Estimates for ideal, clean interfaces

- hexagonal PtSb (101̄0)/hexagonal K₃Bi (101̄0): ML-estimated r2SCAN+rVV10 (remark: this method failed a lab check: work of separation) work of separation per unit area 0.8 J/m^2